These calculated values have been blurred a little, so none is exact

When a nearest-neighbor C(N)–Va(Al) pair in wurtzite aluminum nitride (P6_3mc) is calculated with approximate hybrid DFT (HSE06) (remark: C_N–v_Al(+2) can rearrange into a lower defect; C_N–v_Al(+2) may not be converged; C_N–v_Al can rearrange into a lower defect; v_Al can rearrange into a lower defect), the binding energy (positive if they attract) (C_N(+1) + v_Al(+1) → C_N–v_Al(+2)) is 5.47 eV.
When a nearest-neighbor La(Al)–Zr(Al) pair in α-alumina (R-3c) is calculated with approximate hybrid DFT (HSE06), the transition level above valence band (+3/+2) is 0.06 eV.
When Al on B's site next to C on N's site in h-BN (P63/mmc) is calculated with approximate hybrid DFT (HSE06), the binding energy (positive if they attract) (Al_B(0) + C_N(0) → Al_B–C_N(0)) is -0.23 eV.
We ran approximate hybrid DFT (HSE06) on interstitial O next to interstitial O in alpha-quartz SiO2 (P3221) and found that its transition level above valence band (0/-1) is 4.1 eV.
We ran approximate DFT (r2SCAN) on C(i) diffusion in bixbyite indium oxide (+4 charge state) and found that its migration barrier (in all three dimensions) is 1.43 eV.
We ran approximate hybrid DFT (HSE06) on a nearest-neighbor C(O)–Cl(O) pair in monoclinic gallium oxide and found that its binding energy (positive if they attract) (Fermi level at mid-gap) is -0.63 eV.
We ran approximate DFT (r2SCAN) on Cu migration by the vacancy mechanism in NiSi2 (Fm-3m) (fluorite-type, on Ni's site, paired with a vacancy of Ni) (remark: In r2SCAN the search met a form with two or more host atoms on other elements' sites, 2.9 eV under the path's top) and found that its migration barrier (in all three dimensions) is 3.39 eV.
When Fe(i) diffusion in bulk 2H-molybdenum disulfide (neutral, unpaired electrons: 2) is calculated with approximate DFT (r2SCAN) (remark: By the program's test, r2SCAN's top is a crossing of two electronic states, and not a smooth saddle; In r2SCAN, at the highest saddle, 1.0 electrons are in levels that lie above the host's conduction edge or under 0.15 eV below it, so they may be the host's, and the defect may not hold this charge there), the migration barrier (within the (0 0 1) plane) is 0.78 eV.
We ran approximate hybrid DFT (HSE06) on a nearest-neighbor N(O)–Ta(Hf) pair in hafnium oxide (Pca2_1) and found that its transition level above valence band (+1/0) is 1.52 eV.
We ran approximate hybrid DFT (HSE06) on a nearest-neighbor As(Si)–Zn(Si) pair in c-silicon and found that its binding energy (positive if they attract) (As_Si(+1) + Zn_Si(-1) → As_Si–Zn_Si(0)) is 1.23 eV.
We ran approximate hybrid DFT (HSE06) on a nearest-neighbor C(N)–P(N) pair in hexagonal gallium nitride and found that its binding energy (positive if they attract) (between neutral defects) is 0.17 eV.
We ran approximate hybrid DFT (HSE06) on a nearest-neighbor C(O)–Cl(O) pair in monoclinic zirconia (remark: a level of C_O–Cl_O may be missing) and found that its transition level below conduction band (-1/-2) is -0.17 eV.
We ran approximate hybrid DFT (HSE06) on a nearest-neighbor Va(Ti)–H(i) pair in antiferrodistortive strontium titanate (remark: sensitive to the host's soft mode; the perfect host can distort, which the reference lacks; the host may rearrange around v_Ti–H_i(+1); the host may rearrange around v_Ti(0); v_Ti can rearrange into a lower defect) and found that its binding energy (positive if they attract) (v_Ti(0) + H_i(+1) → v_Ti–H_i(+1)) is 1.68 eV.
When a nearest-neighbor Si(Ge)–Va(Ge) pair in diamond-cubic germanium is calculated with approximate hybrid DFT (HSE06), the binding energy (positive if they attract) (between neutral defects) is -0.62 eV.
We ran approximate hybrid DFT (HSE06) on Al on Sc's site next to F on O's site in cubic Sc2O3 (Ia-3) and found that its binding energy (positive if they attract) (Al_Sc(0) + F_O(0) → Al_Sc–F_O(0)) is 0.26 eV.
When a nearest-neighbor In(Sn)–N(O) pair in tetragonal rutile tin dioxide is calculated with approximate hybrid DFT (HSE06) (remark: In_Sn–N_O(+4) may not be converged; N_O(+4) may not be converged; the host may rearrange around N_O(+4)), the binding energy (positive if they attract) (In_Sn(0) + N_O(+4) → In_Sn–N_O(+4)) is 3.06 eV.
We ran approximate hybrid DFT (HSE06) on a nearest-neighbor N(O)–N(O) pair in wurtzite zinc oxide (P6_3mc) and found that its binding energy (positive if they attract) (N_O(-1) + N_O(0) → N_O–N_O(-1)) is 0.16 eV.
When a nearest-neighbor F(O)–Va(Mg) pair in B1 magnesium oxide is calculated with approximate hybrid DFT (HSE06), the binding energy (positive if they attract) (F_O(+1) + v_Mg(0) → F_O–v_Mg(+1)) is 0.52 eV.
When a nearest-neighbor Sr(Hf)–Y(Hf) pair in ordered Hf0.5Zr0.5O2 (Pc) (chemically ordered alloy) is calculated with approximate hybrid DFT (HSE06) (remark: the host may rearrange around Sr_Hf–Y_Hf(+1); the host may rearrange around Sr_Hf(+1)), the binding energy (positive if they attract) (Sr_Hf(+1) + Y_Hf(0) → Sr_Hf–Y_Hf(+1)) is -0.05 eV.
We ran approximate hybrid DFT (HSE06) on a vacancy of Si next to interstitial H in β-Si3N4 (P63/m) (remark: the host may rearrange around v_Si–H_i(-1); v_Si can rearrange into a lower defect) and found that its binding energy (positive if they attract) (v_Si(-2) + H_i(+1) → v_Si–H_i(-1)) is 3.5 eV.
We ran approximate hybrid DFT (HSE06) on a complex of P substituting for Si and vanadium substituting for Si in 4H-silicon carbide (P6_3mc) and found that its transition level above valence band (+2/+1) is 0.24 eV.
When a nearest-neighbor Al(Y)–H(i) pair in cubic yttrium oxide is calculated with approximate hybrid DFT (HSE06), the binding energy (positive if they attract) (Fermi level at mid-gap) is 0.41 eV.
When interstitial H next to interstitial H in CaF2 (Fm-3m) is calculated with approximate hybrid DFT (HSE06), the binding energy (positive if they attract) (H_i(-1) + H_i(-1) → H_i–H_i(-2)) is -0.19 eV.
When a nearest-neighbor Va(As)–Va(B) pair in cubic boron arsenide (F-43m) is calculated with approximate hybrid DFT (HSE06) (remark: v_As–v_B can rearrange into a lower defect; v_As(+1) can rearrange into a lower defect), the binding energy (positive if they attract) (v_As(+1) + v_B(0) → v_As–v_B(+1)) is 2.1 eV.